Surrogate-model predictions

| Compound | Symmetry | System | Functional | Remark | Result |
|---|---|---|---|---|---|
| zinc-blende GaP | - | substitutional O on the P site paired with a single Be atom replacing Ga at nearest-neighbour distance | ML-estimated HSE06 | shallow levels aren't counted | energy of the 0/-2 transition above the valence band top 1.87 eV |
| C | Fd-3m | In_C-V_C pair | ML-HSE06 | shallow levels aren't counted | ε(-1/-2) referenced to the valence band edge 3.57 eV |
| hexagonal La2O3 | - | first-neighbour pair formed by S at a site normally held by O and a single C atom replacing O | estimated HSE06 | shallow levels aren't counted | E(+8/+6) − E_VBM 1.06 eV |
| MgO | Fm-3m | Al on the Mg site next to substitutional C on the Mg sublattice | ML-predicted HSE06 | shallow levels aren't counted | thermodynamic charge transition level (0/-1) from the valence band 5.15 eV |
| zinc-blende AlAs | - | Ge on the Al site beside Ca replacing an Al atom | estimated HSE06 | shallow levels aren't counted | energy of the +1/0 transition above the valence band top 0.03 eV |
| HfZrO4 | Pc | nearest-neighbour configuration of the Ca-on-Zr substitution and P substituting for Hf, an ordered alloy | surrogate HSE06 | shallow levels aren't counted | position of the -3/-5 level above the VBM 5.27 eV |
| monoclinic HfO2 | P21/c | single Fe atom replacing Hf immediately neighbouring Se on the O sublattice | estimated HSE06 | shallow levels aren't counted | ε(+3/+2) referenced to the valence band edge 1.45 eV |
| diamond cubic Si | Fd-3m | Ti on Si's site next to interstitial vanadium (V, which isn't a vacancy) | surrogate HSE06 | shallow levels aren't counted | (1+/0) charge transition level above the VBM 1 eV |